These calculated values have been blurred a little, so none is exact

Calculations on a complex of Si in place of one Hf atom and a missing O atom in HfO2 [Pca21] with approximate HSE06 yield an association energy for Si_Hf(0) + v_O(+1) → Si_Hf–v_O(+1) of 0.54 eV.
Calculations on the Bi_Si-Ni_i complex in diamond cubic Si with approximate HSE06 yield a binding energy (positive if they attract) (Fermi level at the conduction band's bottom) of 0.2 eV.